# Learned estimates of DFT results for known or invented materials

Formula	Functional	Result
Pca21 CoAsS(010) on F-43m GaP(100)	ML-r2SCAN+rVV10 with HSE06 band edges	E_v(CoAsS) - E_v(GaP) -0.34 eV
NaF(001)/Ce(111) interface	ML-r2SCAN+rVV10 with HSE06 band edges	n-type Schottky barrier 1.90 eV